Within an ML model of a dielectric-dependent hybrid + spin-orbit coupling, the β-Al0.75In0.5Ga0.75O3/β-AlGaO3 interface, coherently strained to (010)-oriented β-Ga2O3 (remark: this method failed a lab check) is found to have a VBO (β-Al0.75In0.5Ga0.75O3 relative to β-AlGaO3) of 0.05 eV.